Wherever a method is named below, the value is a machine-learned estimate of what it would give, not a calculation or measurement. Some random noise has been added.

Surrogate r2SCAN | the ScGe/Ge(111) interface with an extra Na atom between lattice sites (remark: an idealized interface) | energy of segregation (dopant at the optimal interface site minus dopant in the semiconductor) | about -0.2 eV
The surrogate r2SCAN+rVV10 film-substrate work of separation (including relaxation, with the impurity remaining on the surface where it is more stable) for Ba(110) bonded to β-NaFeO2-type MgSiN2(100) with an amount of N equivalent to 0.50 ML in between (remark: this method failed its lab check) is 1.80 J/m².
Q: What is the surrogate r2SCAN dopant segregation energy (best interface site relative to the semiconductor interior, negative if the interface is preferred) for a substitutional Si atom in the interfacial region of Nb (bcc)/Ge(111) (remark: an idealized interface)? A: -0.1 eV.
Property: segregation energy (dopant energy at the best interface site minus that inside the semiconductor); system: interstitial Zr at the interface that Ge(110) forms with HfSi (remark: an idealized interface); surrogate r2SCAN value: -2.7 eV.
For CoAl(110) deposited over 6.7 atoms/nm² of Al on TiSi2(111) (C54 structure) (remark: not checked against measurements), the work of adhesion (energy per area to part the interface into relaxed surfaces, leaving the impurity where the energy is lower) at the surrogate r2SCAN level of theory is 2.35 J/m2.
The surrogate HSE06 result for the defect-pair binding energy (all species neutral, positive for attraction) of one vanadium atom in place of a host W atom as a nearest neighbour of a single vanadium atom replacing W in monolayer WSe2 is about 0.58 eV.
The pair binding strength (energy by which the neutral pair lies below its separate neutral constituents) for a vacancy on the Y sublattice and Cd at a site normally held by Y side by side in bixbyite Y2O3, according to surrogate HSE06, is -1.3 eV.
Within the surrogate r2SCAN approximation, the segregation energy (negative when the best interface site is more stable than a site inside the semiconductor) for interstitial Co located at the SiGe(110)/Ni3B boundary (remark: an idealized interface) takes the value -2.8 eV.
Our surrogate r2SCAN estimate of the interfacial dopant segregation energy for Te on a host lattice site at the interface that SiGe(001) forms with Re (remark: an idealized interface) is -1.43 eV.
Here the attachment energy (one extra neutral interstitial joining a neutral cluster, positive if bound) for the defect in germanium made by adding interstitial Pd to the dopant-decorated vacancy In2V is given by surrogate HSE06 as 2.40 eV.
Evaluating the binding energy (separated minus paired, all defects neutral) for substitutional S next to substitutional In on the Si site in silicon with surrogate HSE06 gives 1.8 eV.
Property: neutral binding energy (referenced to the two isolated neutral defects, positive if pairing is favoured); system: one Au atom in an interstitial position adjacent to substitutional Cl on the C site in SiC (F-43m); surrogate HSE06 value: about 1.7 eV.
The surrogate r2SCAN prediction for the relaxed adhesion energy (work per area to split the interface, minimized over which surface keeps the impurity) of a film of Zr(0001) on Hf-ended aluminium diboride-type HfB2(0001) with B at 1 monolayer coverage at the interface (remark: not checked against measurements) is 5.4 J/m².
With exchange and correlation described by surrogate HSE06, the defect-defect binding energy for a single Cd atom replacing Si adjacent to W substituting for Si in silicon (remark: all defects neutral) is 0.01 eV.
Our surrogate r2SCAN estimate of the interfacial segregation energy for Sr5Ge3 on Ge(110) with the H_i defect at the interface (remark: an idealized interface) is -0.9 eV.
For the nearest-neighbour pair of one Se atom in place of a host Si atom and Hf substituting for Si in SiGe, ordered as zinc blende (the real alloy is random), the complex binding energy (sum of the two neutral formation energies minus that of the neutral pair) at the surrogate HSE06 level of theory is 0.7 eV.
Surrogate HSE06 neutral-state binding energy for Al on the Ge sublattice next to the Si monovacancy in SiGe, ordered as zinc blende (the real alloy is random): 1.5 eV.
